Values estimated by a neural network for known or invented materials (not first-principles results)

* Lu2Zn6Th2O6S7 (space group P3m1): ML-DFT (r2SCAN) hole mass 1.2 m_e
* ZnS(001) with a TaNi₂ overlayer: ML-r²SCAN with HSE06 band edges (remark: this method failed a lab check) electron barrier 1.2 eV
* BiTaO₄ (space group Pnna), (010) slab, from the bulk band edges: ML-DFT (r2SCAN) ionization potential 5.3 eV
* Pnma SrRuO3(100) on R-3m CuInO2(01-12): ML-r²SCAN+rVV10 (remark: this method failed a lab check) work of separation 1.6 J/m²
* Pm-3m ScRh3(100) on P63/mmc SrIn2P2(0001): ML-r²SCAN+rVV10 with HSE06 band edges (remark: this method failed a lab check) electron barrier 0.9 eV
* α-Ge₃N₄(10-10) covered by stannite Cu₂CdSnTe₄(001): ML-r²SCAN+rVV10 with HSE06 band edges valence offset (film less substrate) 1.3 eV
* amorphous WO₃-SiO₂ (molar ratio 79:21): ML-DFT (r2SCAN) (remark: a learned potential made the glass) static dielectric constant 9
* Ba₂CdB₂O₆ (space group Ccce), (010) slab: an ML model of the study of adsorption in HSE06+D4 (starting from r²SCAN's structures) adsorption energy of F by HSE06+D4 1.1 eV
* bilayer SeAs: ML-r²SCAN+rVV10 (remark: this method failed a lab check) work of separation 0.30 J/m²
* Zn₃BaO₄ (space group Cmmm): ML-DFT (r2SCAN) (remark: without LO-TO splitting) top optical phonon 600 cm⁻¹
* P4mm BaTiO3(100) on C2/m Ga4GeO8(001): ML-r²SCAN+rVV10 (remark: this method failed a lab check) work of separation 1.6 J/m²
* Li3Sr2NbO6 (space group C2/m): ML-DFT (r2SCAN) energy of formation -2.7 eV per atom